crystal, method, remark, formation energy [eV/atom]
amorphous Ti78Si18K4 oxide, ML-r²SCAN+rVV10, a learned potential made the glass, -3.22
"glassy Ga–Sn–Ta–O (17.9 at.% Ga, 9.8 at.% Sn, 7.4 at.% Ta and 64.9 at.% O)", ML-r²SCAN+rVV10, a learned potential made the glass, -2.17
glassy GeAsTe (atomic ratio Ge:As:Te = 16:6:78), ML-r²SCAN+rVV10, a learned potential made the glass, 0.09
"glassy Hf–Al–Lu–O (26.4 at.% Hf, 5.2 at.% Al, 3.1 at.% Lu and 65.3 at.% O)", ML-r²SCAN+rVV10, a learned potential made the glass, -3.67
amorphous Al46Hf38Ti16 oxide, ML-r²SCAN+rVV10, a learned potential made the glass, -3.45
"glassy Si–Y–Ca–O–N (27.2 at.% Si, 8.3 at.% Y, 2.3 at.% Ca, 48.6 at.% O and 13.7 at.% N)", ML-r²SCAN+rVV10, a learned potential made the glass, -2.74
amorphous W46P30Te24 oxide, ML-r²SCAN+rVV10, a learned potential made the glass, -2.01
glassy GaTeS (atomic ratio Ga:Te:S = 12:65:23), ML-r²SCAN+rVV10, a learned potential made the glass, -0.10